Crystal; Symmetry; Case; Theory; κ_L at 100 nm grain size [W/(m·K)]
tetragonal BiSr₂Ba₂PO; I4mm; 300 K; ML-r2SCAN+rVV10; 1.1
As2O5; C2/m; at 300 K; ML-r2SCAN; 8
monoclinic AgLaO₂; P2₁/c; 300 K; ML-r2SCAN+rVV10; 1.8
tetragonal Ga₂YO₄Cl; P4/mmm; 300 K; ML-r2SCAN; 5
TcCuFeO6; P-31c; at 300 K; ML-r2SCAN+U; 3.1
triclinic Be₂SrS₄; P-1; 300 K; ML-r2SCAN; 2.7
Sr2O2(O2); Immm; at 300 K; ML-r2SCAN; 5
palmierite-type V₂Sr₃O₈; -; 300 K; ML-r2SCAN; 1.1
triclinic RhTiMgCl₉; P-1; 300 K; ML-r2SCAN+rVV10; 1.4
trigonal FeMnCsF₆; P-31c; 300 K; ML-r2SCAN+U; 0.9
FeC3; Pnma; at 300 K; ML-r2SCAN; 21
Na3SrIn2SnAsP4; P2; at 300 K; ML-r2SCAN; 1.2
tetragonal Y₃RbCl₁₀; P-4n2; 300 K; ML-r2SCAN; 0.6
BaF2; Pnma; at 300 K; ML-r2SCAN; 1.3
orthorhombic Al₃GdO₆; P2₁2₁2; 300 K; ML-r2SCAN; 4.3
cubic SbRhSe; P2₁3; 300 K; ML-r2SCAN; 8
rhombohedral PtMgSr₃O₆; R-3c; 300 K; ML-r2SCAN; 3.8
Sm2MnHfO6; P21/c; at 300 K; ML-r2SCAN+U; 2.3
tetragonal TaZrFeO₆; P4₂nm; 300 K; ML-r2SCAN+U; 4.1
orthorhombic Pd₂RbF₅; Imma; 300 K; ML-r2SCAN; 0.9
triclinic WFeRh₂O₆; P1; 300 K; ML-r2SCAN+U; 5
In2SbP; I-42d; at 300 K; ML-r2SCAN+rVV10; 5
triclinic CoTaSr₂Ba₂Sb₄; P-1; 300 K; ML-r2SCAN; 0.9
orthorhombic ZnGeAsP; I2₁2₁2₁; 300 K; ML-r2SCAN; 7
triclinic WFeCr₂O₆; P1; 300 K; ML-r2SCAN+U; 5
orthorhombic Sn₂MgO₅; Cmcm; 300 K; ML-r2SCAN+U; 6
monoclinic HfOSe; C2/m; 300 K; ML-r2SCAN+rVV10; 5
monoclinic AsSe₂; C2/m; 300 K; ML-r2SCAN+rVV10; 1.2
monoclinic ScYO₂S; P2₁/m; 300 K; ML-r2SCAN; 6
Ho2CuSc4O10; P21/c; at 300 K; ML-r2SCAN; 2.5
triclinic Y₂GeBi₃ClO₉; P1; 300 K; ML-r2SCAN; 1.2
trigonal FeZnAgF₆; P-31c; 300 K; ML-r2SCAN+U; 1.4